Learned estimates of DFT results for materials that may not exist (not first-principles results)

ML-r2SCAN meta-GGA run on HfSn11O24 [Pmmm, #47] finished: CBM effective mass = 0.25 m₀
ML-r2SCAN meta-GGA run on PbSn3Mo4O16 [R3m] finished: CBM effective mass = 5 m₀
ML-r2SCAN meta-GGA run on Ca2NbMoRhS8 [C2/m, #12] finished: CBM effective mass = 1.6 m₀
ML-r²SCAN+rVV10 run on CeTl4Zn3Se7 [P2, #3] finished: CBM effective mass = 17 m₀
ML-r2SCAN meta-GGA run on Ni5OF8 [P-1] finished: CBM effective mass = 7 m₀
ML-r2SCAN meta-GGA run on Pb2TiO(TeO3)2ClF [P21] finished: CBM effective mass = 2.0 m₀
ML-r²SCAN+rVV10 run on CdRe2O8 [P-3m1] finished: CBM effective mass = 4 m₀
ML-r²SCAN, without spin-orbit coupling, over all directions run on calcium stannate (CaSnO3) [C2/m, #12] finished: CBM effective mass = 0.4 m₀
ML-r²SCAN+rVV10 run on MgC4N6 [Pnma, #62] finished: CBM effective mass = 1.7 m₀
ML-r2SCAN meta-GGA run on Fr2SnO3 [Cmcm, #63] finished: CBM effective mass = 0.3 m₀
ML-r2SCAN meta-GGA run on CsNbTeO6 [P312, #149] finished: CBM effective mass = 0.8 m₀
ML-r2SCAN meta-GGA run on Ca8Hf8TaInO26 [Cmmm, #65] finished: CBM effective mass = 1.3 m₀
ML-r2SCAN meta-GGA run on CaScAgO3 [Cmm2, #35] finished: CBM effective mass = 0.7 m₀
ML-r2SCAN meta-GGA run on Rb3OF [P-1, #2] finished: CBM effective mass = 0.4 m₀
ML-r²SCAN+rVV10 run on BaSrH2Au2 [Pnma] finished: CBM effective mass = 0.5 m₀
ML-r²SCAN+U+rVV10 run on K3Cd3CoI3Br8 [C2/m, #12] finished: CBM effective mass = 16 m₀